amorphous Ga40Ti31Mg29 oxynitride with 23% N by ML-DFT-HSE06 (remark: a learned potential made the glass) => predicted band gap including tail states 3.5 eV